ML estimates (not first-principles results).

SrLa2Sb2Se3 [P4/nmm] | ML-r²SCAN+rVV10 | estimated VBM–CBM gap 0.0 eV
amorphous Si72Al17Ti11 oxide | ML-HSE06 (remark: a learned potential made the glass) | estimated bandgap with tail states 4.7 eV
film of tetragonal SnF₄(001) on orthorhombic Ca₂Sn(001) | ML-r²SCAN+rVV10 (remark: this method failed a lab check) | separation work 2.7 J/m^2
CsMg₃PTe₂(101) surface [P4₂/mmc], from the bulk band edges | ML-r²SCAN+rVV10 | ionization potential 4.3 eV
a-Zr₁₆As₃₅Te₃₆Se₁₃ | ML-r²SCAN+rVV10 (remark: a learned potential made the glass) | formation energy relative to the pure elements -0.2 eV atom⁻¹
Ge channel with a N₀.₇La₀.₃O₂.₂ dielectric | ML-r²SCAN with hybrid band edges (remark: a learned potential made the glass; this method failed a lab check) | conduction band offset (N₀.₇La₀.₃O₂.₂ relative to Ge) 2.7 eV
Sc₃Cu [P3̄1c], point defect Vac_Sc×, Sc-rich limit | ML-r2SCAN | ΔE_f 1.8 eV
Ga(010) in contact with Ti-terminated Ti₂SnC(0001) | ML-r²SCAN+rVV10 (remark: this method failed a lab check) | ideal work of separation (W_sep) 3.7 J/m^2